About these data: all values are estimated by a machine-learned model of the named method and are neither calculated nor measured. Some random noise has been added.

The ML-estimated r2SCAN value of the relaxed work of adhesion for a layer of TiN(001) on a substrate of Mo-ended A15-type Mo3Si(110) with 0.08 ML of H sandwiched between them (remark: not checked against measurements) is 1.74 J/m2.
ML-estimated HSE06 | a complex of the Si_O substitutional defect and one La atom in place of a host Be atom at nearest-neighbour separation in wurtzite BeO (remark: all defects neutral) | defect-defect binding energy | 4.4 eV
The ML-estimated r2SCAN+rVV10 data give the relaxed work of separation for Ir(001) bonded to Na2O(111) (antifluorite structure) with S at a coverage of 0.40 ML in between (remark: this method failed a lab check: a work of adhesion's change between two substrates) as 0.6 J/m².
Result for the Cd/Si(111) interface with an interstitial N atom (remark: an idealized interface), ML-estimated r2SCAN level, interface segregation energy: -1.0 eV.
